Predictions of a model fitted to DFT for real and hypothetical materials.

At the ML-HSE06 with spin–orbit coupling level, the interface of AlGaSb (12.5% Al) with In0.1875Ga0.8125As0.9375Sb0.0625, strained to Al0.6875Ga0.3125As (001) (remark: this method failed a lab check) shows a valence-band offset (first layer minus the second layer) of 0.90 eV.